Values estimated by a neural network for materials that may not exist (not simulated directly)

Cd4GeISb (F222, No. 22) was studied in ML-HSE, where its estimated band gap equals 0.7 eV. CrInMg4Rh6 (P3m1, No. 156) was studied in ML-r²SCAN, where its bulk modulus equals 145 GPa. CuPd(110) on SiC(11−20) (4H structure) was studied in ML-r2SCAN+rVV10 with HSE06 band edges, where its electron barrier equals 1.7 eV. Within ML-HSE06 + spin-orbit coupling, the junction between SiGe (71.875% Ge) and SiGe (46.875% Ge) on Si0.21875Ge0.78125(110) (remark: this method failed a lab check) is found to have an electron barrier from the first layer into the second of -0.2 eV. A dilute Zn impurity in Zr (P6_3/mmc, No. 194) was studied in ML-r²SCAN, where its heat of solution from its element equals -0.1 eV. Within ML-r²SCAN, the cadmium sulfide (000-1)–beryllium interface is found to have an interface energy of 0.8 J/m². Within ML-r²SCAN, N2PtRh6Ru3 (R32, No. 155) is found to have a bulk modulus of 297 GPa. In-Te glass (35 at.% Te, balance In) was studied in ML-r2SCAN+rVV10 (remark: a learned potential made the glass), where its Young's modulus equals 33 GPa. the junction between SrHf0.5Sn0.5O3 and YLuO3 on KTaO3(001) was studied in an ML model of a dielectric-dependent hybrid + spin-orbit coupling (remark: this method failed a lab check), where its electron barrier from the first layer into the second equals 0.6 eV. Within ML-r²SCAN, a (10-17) slab of AgBiSe2 (R-3m, No. 166) is found to have an ionization potential of 4.8 eV. amorphous Ti0.9Sr0.1O1.9 on 4H-SiC was studied in ML-r2SCAN with hybrid band edges (remark: a learned potential made the glass; this method failed a lab check), where its electron barrier equals -0.4 eV. the junction between Ba0.5Ca0.5Zr0.5Hf0.5O3 and lanthanum scandate on SrTiO3(001) was studied in an ML model of a dielectric-dependent hybrid + spin-orbit coupling (remark: this method failed a lab check), where its hole barrier from the first layer into the second equals -0.5 eV. Ni incorporated on the Au sublattice in ordered AuAlSe0.5S1.5 (C2, No. 5) was studied in ML-HSE (remark: further charges may be stable), where its transition level above valence band (+1/0) equals 0.5 eV. Within ML-r²SCAN, Yb(SO3)Cl (Pnma) is found to have a hole mass of 8 m_e. Within ML-r2SCAN+rVV10 with HSE06 band edges, α-cristobalite-type silica(001) with an osmium(0001) overlayer is found to have an electron barrier of 3.7 eV. Within ML-r²SCAN, GaPt2Zn3 (P6/mmm, No. 191) is found to have a bulk modulus of 144 GPa. Within ML-r2SCAN with HSE06's shift, amorphous Ta66Mg29Si5 oxide (remark: a learned potential made the glass; this method failed a lab check) is found to have an estimated Tauc gap of 4.8 eV. amorphous As11Sb6Se52S31 was studied in ML-r2SCAN+D3 (remark: a learned potential made the glass), where its formation energy equals 0.0 eV/atom. Within ML-HSE, O incorporated on the F sublattice in orthorhombic perovskite CaF3K (remark: further charges may be stable) is found to have a transition level above valence band (+1/0) of 1.8 eV. A (100) slab of O10Se2Sn3Th3 (Pc, No. 7) was studied in ML-r2SCAN+rVV10, where its surface energy equals 0.8 J/m². BaCd4Mg4S9 (P-1, No. 2) (temperature: 300) was studied in ML-r²SCAN, where its mean lattice thermal conductivity with one isotope of each element at 300 K by the Boltzmann equation in r2SCAN equals 1.6 W/(m K). Within ML-HSE, a native F interstitial in F4SV2 (P4/nmm, No. 129) (remark: further charges may be stable) is found to have a transition level above valence band (0/-1) of 1.1 eV. A (210) slab of BeO6Pr2Si (Fm-3m, No. 225) was studied in ML-r²SCAN (remark: 4f levels left out), where its ionization potential equals 5.7 eV. single-layer MoSSe (S side down) in contact with antimony(01-12) was studied in ML-r2SCAN+rVV10 with HSE06 band edges (remark: this method failed a lab check), where its electron barrier equals 0.2 eV. Within ML-r2SCAN+rVV10, a (221) slab of Cu3FeS4 (P-43m, No. 215) is found to have a surface energy of 0.7 J/m². amorphous Sb8Se73S19 was studied in ML-r²SCAN (remark: a learned potential made the glass), where its static dielectric constant equals 9. HgO6Sc2Si (P-1, No. 2) was studied in ML-r2SCAN+rVV10, where its mean electron effective mass equals 0.8 electron masses. Within ML-r2SCAN+rVV10 with HSE06 band edges, Ge on Bi's site in Bi2S3 (Pnma) (remark: further charges may be stable) is found to have a transition level above valence band (0/-1) of 0.8 eV. Within ML-r2SCAN+rVV10, amorphous Te56Al44 oxide (remark: a learned potential made the glass) is found to have a formation energy of -1.9 eV/atom. Within ML-r²SCAN, Ga4Hg3Li9Rh8 (P3m1, No. 156) is found to have an estimated band gap of 0.0 eV. Within ML-r2SCAN+rVV10, hexagonal molybdenum disulfide (0001) deposited on tantalum(V) nitride (110) (remark: this method failed a lab check) is found to have a work of separation of 0.5 J/m². Within ML-HSE, GeO8Pd3 (Pm, No. 6) is found to have an estimated band gap of 2.1 eV.